All results below come from a machine-learned surrogate that estimates what the named method would give; none is a calculation or measurement. Some random noise has been added.

In the case of the Ag(111)/OsO2(101) (rutile structure) interface with Al at 12.3 atoms per nm² (remark: this method has passed no lab check, and failed one on pairs that react), the film-substrate work of separation (including relaxation, with the impurity remaining on the surface where it is more stable) from ML-estimated r2SCAN+rVV10 is 2.5 J/m2.
According to ML-estimated HSE06, the cumulative binding energy for a vacancy whose nearest neighbours include three Si in Ge (remark: all defects neutral) equals about 0.04 eV.
When NiAl(110) on TiO2-ended SrTiO3(001) (cubic perovskite structure) with 5.5 atoms/nm² of S trapped beneath the film (remark: not checked against measurements) is treated with ML-estimated r2SCAN, the interfacial work of separation (both surfaces relaxed, impurity retained by the one that binds it more strongly) is about 0.06 J/m².
The entry for Zr at an interstitial site paired with one vanadium atom in place of a host Si atom at nearest-neighbour distance in Si records the ML-estimated HSE06 pair dissociation energy (energy needed to split the neutral pair into isolated neutral defects) as 2.03 eV.
For the binding energy (energy released when two neutral defects form a neutral pair) for Sb occupying one Si site as a nearest neighbour of an interstitial Fe atom in Si (Fd-3m), the ML-estimated HSE06 value is 0.4 eV.
Modelling the interface between K(110) and PtSi(210) (MnP structure) containing an amount of Mg equivalent to 1.17 ML (remark: this method has passed no lab check, and failed one on pairs that react) with ML-estimated r2SCAN+rVV10, one finds that the separation energy per unit area (after relaxation, impurity kept on the side that minimizes the energy) is 1.1 J/m2.
ML-estimated r2SCAN | an extra Zn atom between lattice sites placed at the Ca-on-SiGe(110) interface (remark: an idealized interface) | interface segregation energy (lowest-energy interface site minus semiconductor bulk site) | about -1.87 eV
For the B interstitial and the W_i defect side by side in SiGe (F-43m) (remark: all defects neutral), the binding energy at the ML-estimated HSE06 level of theory is about 1.8 eV.
Question: For a single Zn atom replacing Si at the buried interface of CrGe-covered Si(111) (remark: an idealized interface), what is the segregation energy (minimum dopant energy over interface sites minus its energy within the semiconductor) in ML-estimated r2SCAN? Answer: -2.05 eV.
The binding energy (energy released when two neutral defects form a neutral pair) obtained with ML-estimated HSE06 for a vacancy left by a missing C atom adjacent to As occupying one C site in 4H-SiC is 1.7 eV.
For a single Hf interstitial added to the vacancy-dopant cluster Mg4V in Ge (Fd-3m), the attachment energy (one extra neutral interstitial joining a neutral cluster, positive if bound) at the ML-estimated HSE06 level of theory is about 2.1 eV.
The ML-estimated HSE06 pair binding strength (energy by which the neutral pair lies below its separate neutral constituents) for substitutional Te on the C site and a single Cr interstitial on neighbouring sites in SiC (P63mc) is 0.72 eV.
For a system consisting of a complex of Fe occupying one Ge site and the Nb_Ge substitutional defect at nearest-neighbour separation in SiGe, ordered as zinc blende (the real alloy is random), the ML-estimated HSE06 pair binding strength (energy by which the neutral pair lies below its separate neutral constituents) is 1.0 eV.
We consider the Ir(111)/B-ended aluminium diboride-type TiB2(0001) boundary decorated with 10.8 B atoms per square nanometre (remark: not checked against measurements), for which the ML-estimated r2SCAN work of separation is 3.4 J/m2.
